Properties predicted by machine learning for real and hypothetical materials (not calculations).

Na2Li2SrBi2 (#166) by ML-r2SCAN+rVV10 → formation energy from the elements -0.7 eV atom⁻¹
KLi3Ag8P4Se16 (P-1) by ML-r²SCAN → r2SCAN electronic dielectric constant 6.6
In2GeTe4 (#169) by ML-HSE06+D3 → formation energy from the elements -0.3 eV atom⁻¹
Mg2SnSe4 (#62) by ML-r2SCAN and r2SCAN+rVV10 → low-frequency dielectric constant 11